Estimates from a network trained on simulations for materials that may not exist:

| Crystal | Symmetry | Functional | Result |
|---|---|---|---|
| PbLa6HfO12 | R-3 | ML-r2SCAN+rVV10 | me* 1.8 mₑ |
| Zr3Fe2NiO9 | P1 | ML-HSE06 hybrid DFT | clamped-ion dielectric permittivity ε(∞) 4.6 |